Calculated results with some random noise added

## monoclinic HfO2, nearest-neighbor pair of In replacing a Hf atom and C in place of one O atom
approximate HSE06 results
binding energy (positive if they attract) (C_O(+4) + In_Hf(-1) → C_O–In_Hf(+3)): 1.68 eV

## wurtzite GaN, vacancy on the N sublattice with one P atom in place of a host N atom as its nearest neighbour
approximate HSE06 results
binding energy when E_F lies at mid-gap: 0.42 eV

## θ-Al2O3, -3 state of Al-site Y with an adjacent Al vacancy
approximate r2SCAN results
migration enthalpy (along [0 1 0]): 3.3 eV

## α-quartz SiO2, P on Si's site next to P on Si's site
approximate HSE06 results
remark: the host may rearrange around P_Si–P_Si(0)
binding energy in the neutral charge state: 3.65 eV